# Estimates from a network trained on simulations (not simulated directly)

ML-r²SCAN run on Y4PuB2C3 (space group I4/mmm, tetragonal) finished: K0 = 97 GPa
ML-r2SCAN+rVV10 run on GeSiS3 (space group P-31m, trigonal) finished: K0 = 32 GPa